ML estimates for possibly hypothetical materials (not first-principles results)

With an ML model of a dielectric-dependent hybrid+SOC, we obtain for the PbHf₀.₂₅Ti₀.₇₅O₃/LaAl₀.₅Sc₀.₅O₃ interface on a (001) KNbO₃ substrate (remark: this method failed a lab check) a ΔEc (LaAl₀.₅Sc₀.₅O₃ relative to PbHf₀.₂₅Ti₀.₇₅O₃) of 2.81 eV.

With ML-r2SCAN meta-GGA, we obtain for a La₂S₃(010) slab in Fddd an IP of 5.31 eV.

With ML-r2SCAN+rVV10 with HSE06 band edges, we obtain for Ir (001) in contact with NaTaO₃ (001) a Schottky barrier to the conduction band of 0.83 eV.

Calculations on I-42d ZnGeP2(110) on F-43m SiC(110) with ML-r2SCAN+rVV10 with HSE06 band edges yield a ΔEv (ZnGeP₂ relative to SiC) of 1.05 eV.

Calculations on the Ba₀.₅Pb₀.₅Hf₀.₂₅Sn₀.₇₅O₃/SrHf₀.₂₅Sn₀.₇₅O₃ interface on a (001) KTaO₃ substrate with an ML model of a dielectric-dependent hybrid+SOC (remark: this method failed a lab check) yield a ΔEc (SrHf₀.₂₅Sn₀.₇₅O₃ relative to Ba₀.₅Pb₀.₅Hf₀.₂₅Sn₀.₇₅O₃) of 0.58 eV.

Calculations on amorphous Zn51Sn25Al12Zr12 oxide with ML-r2SCAN+rVV10 (remark: a learned potential made the glass) yield a Young's modulus of elasticity of 116 GPa.

With ML-r2SCAN+rVV10 with HSE06 band edges, we obtain for Cu(001) on La-ended La2SiO5(010) (X1 oxyorthosilicate structure) a Schottky barrier to the conduction band of 2.33 eV.

Calculations on the (100) surface of Sr8Zn9Pd4 in Amm2 with ML-r2SCAN meta-GGA yield an adsorption energy E_ads of N at the r2SCAN level of -0.73 eV.